Formula & Symmetry & System & Functional & E$_{sol}$ relative to the pure solute element [eV] \\
\hline
hexagonal ruthenium metal & P6$_3$/mmc, No. 194 & iron dissolved at low concentration & ML-r²SCAN & 0.42 \\
tetragonal elemental tin & I4$_1$/amd, No. 141 & aluminum dissolved at low concentration & ML-r²SCAN & 0.38 \\